Surrogate-model predictions

Task: estimate the ML-r2SCAN+rVV10 result for rhombohedral Ni3Se2 (11-20) on a cubic PbS (100) substrate (remark: this method failed a lab check: work of separation).
Answer: work of separation 1.77 J/m²

Q: What does ML-r2SCAN+rVV10 give for Fm-3m Rh2P(110) on P4/mmm NbIr(100)?
A: The work of separation is 4.6 J/m².